Q: What does ML-r²SCAN give for crystalline Lu3ScC4 deposited on amorphous hafnium oxide, with 4.5 O/nm² at the interface (remark: a learned potential made the glass)?
A: The unrelaxed work of adhesion is 3.9 J/m^2.

Task: estimate the ML-r²SCAN result for Pt and Mg on each other's sites in MgPt6As4 in P-6m2 (charge: 0).
Answer: formation energy of a pair of neighbouring anti-site defects 1.3 eV

Task: estimate the ML-r2SCAN+D4 result for the (110) facet of SeCl2 (selenium dichloride) in #19.
Answer: valence band maximum below the vacuum level 6.5 eV

Task: estimate the ML-r2SCAN+rVV10 result for Br5Cs2P in #107.
Answer: formation enthalpy -1.2 eV/atom

Q: What does ML-DFT-LDA give for Cu4P2Sc in #58?
A: The elastic shear modulus is 65 GPa.

Task: estimate the ML-r²SCAN result for GdHf2N2O4Rb3 in #12.
Answer: bulk modulus B_0 99 GPa

Task: estimate the ML-r2SCAN+rVV10 result for Ba2GaLi2 in #166.
Answer: intraband plasma frequency 2.5 eV

Q: What does ML-r²SCAN give for a Zr3Au/germanium(110) Schottky junction?
A: The interface energy is -0.6 J/m^2.

Q: What does ML-HSE give for CdHfO8Ta2 in #15?
A: The static k value is 19.

Q: What does ML-r2SCAN+rVV10 give for C14H14Br2O2Se in #2?
A: The hole eff. mass is 7 m_0.

Q: What does ML-r2SCAN+rVV10 give for hexagonal molybdenum ditelluride (0001) covered by cubic actinium dihydride (110) (remark: this method failed a lab check)?
A: The work of interfacial separation is 0.9 J/m^2.

Task: estimate the ML-r2SCAN+rVV10 with HSE06 band edges result for tin disulfide monolayer supported on ruthenium(10-10) (remark: this method failed a lab check).
Answer: electron barrier height 0.8 eV

Q: What does ML-r²SCAN give for Ge5Ir3Rh2 in #44?
A: The formation enthalpy is -0.4 eV/atom.

Q: What does ML-r2SCAN+rVV10 with HSE06 band edges give for monoclinic yttrium orthosilicate (10-1)/rhombohedral indium monoselenide (0001)?
A: The E_v(Y2SiO5) - E_v(InSe) is -2.1 eV.

Task: estimate the ML-r2SCAN with HSE06's shift result for a-Sn-Se-Te (37 at.% Se and 25 at.% Te, balance Sn) (remark: a learned potential made the glass; this method failed a lab check).
Answer: estimated optical band gap E_g from the Tauc plot 0.7 eV

Task: estimate the ML-r²SCAN result for Mg4CdS5 in I-4m2.
Answer: static k value 7